* amorphous P0.9Al0.1O2.4 on monolayer WSe2: ML-r2SCAN with hybrid band edges (remark: a learned potential made the glass; this method failed a lab check) conduction-edge offset (P0.9Al0.1O2.4 relative to WSe2) 1.9 eV
* a-Ta0.7In0.3O2.2–SiGe interface: ML-r2SCAN with hybrid band edges (remark: a learned potential made the glass; this method failed a lab check) conduction-edge offset (Ta0.7In0.3O2.2 relative to SiGe) 1.0 eV
* a-Ga0.9Y0.1O1.5–GaN interface: ML-r2SCAN with hybrid band edges (remark: a learned potential made the glass; this method failed a lab check) conduction-edge offset (Ga0.9Y0.1O1.5 relative to GaN) 0.5 eV
* a-Hf0.9Si0.1O1.45N0.36–GaN interface: ML-r2SCAN with hybrid band edges (remark: a learned potential made the glass; this method failed a lab check) conduction-edge offset (Hf0.9Si0.1O1.45N0.36 relative to GaN) 1.5 eV
* amorphous Hf0.9Zr0.1O2 on monolayer WSe2: ML-r2SCAN with hybrid band edges (remark: a learned potential made the glass; this method failed a lab check) conduction-edge offset (Hf0.9Zr0.1O2 relative to WSe2) 1.5 eV
* a-Zr0.9La0.1O1.42N0.35–4H-SiC interface: ML-r2SCAN with hybrid band edges (remark: a learned potential made the glass; this method failed a lab check) conduction-edge offset (Zr0.9La0.1O1.42N0.35 relative to 4H-SiC) -0.1 eV
* a-BPrO3–GaN interface: ML-r2SCAN with hybrid band edges (remark: a learned potential made the glass; this method failed a lab check; 4f levels left out) conduction-edge offset (BPrO3 relative to GaN) 2.5 eV
* amorphous Nd0.5Sr0.5O0.91N0.23 on GaN: ML-r2SCAN with hybrid band edges (remark: a learned potential made the glass; this method failed a lab check; 4f levels left out) conduction-edge offset (Nd0.5Sr0.5O0.91N0.23 relative to GaN) 0.5 eV
* amorphous Ti0.8Dy0.2O1.9 on GaN: ML-r2SCAN with hybrid band edges (remark: a learned potential made the glass; this method failed a lab check; 4f levels left out) conduction-edge offset (Ti0.8Dy0.2O1.9 relative to GaN) 0.7 eV
* amorphous In0.8Ta0.2O1.7 on Ge: ML-r2SCAN with hybrid band edges (remark: a learned potential made the glass; this method failed a lab check) conduction-edge offset (In0.8Ta0.2O1.7 relative to Ge) -0.1 eV
* amorphous Ge0.8Hf0.2O1.22N0.52 on 4H-SiC: ML-r2SCAN with hybrid band edges (remark: a learned potential made the glass; this method failed a lab check) conduction-edge offset (Ge0.8Hf0.2O1.22N0.52 relative to 4H-SiC) 0.0 eV
* a-Lu0.6Ge0.4O1.7–GaN interface: ML-r2SCAN with hybrid band edges (remark: a learned potential made the glass; this method failed a lab check) conduction-edge offset (Lu0.6Ge0.4O1.7 relative to GaN) 1.4 eV
* a-Al0.5Ta0.5O0.91Zn0.39–4H-SiC interface: ML-r2SCAN with hybrid band edges (remark: a learned potential made the glass; this method failed a lab check) conduction-edge offset (Al0.5Ta0.5O0.91Zn0.39 relative to 4H-SiC) 0.1 eV
* amorphous TiZrO4 on monolayer MoS2: ML-r2SCAN with hybrid band edges (remark: a learned potential made the glass; this method failed a lab check) conduction-edge offset (TiZrO4 relative to MoS2) 1.0 eV
* a-Be0.9Si0.1O1.1–InP interface: ML-r2SCAN with hybrid band edges (remark: a learned potential made the glass; this method failed a lab check) conduction-edge offset (Be0.9Si0.1O1.1 relative to InP) 3.9 eV
* amorphous Ta0.8Si0.2O2.4 on 4H-SiC: ML-r2SCAN with hybrid band edges (remark: a learned potential made the glass; this method failed a lab check) conduction-edge offset (Ta0.8Si0.2O2.4 relative to 4H-SiC) 0.5 eV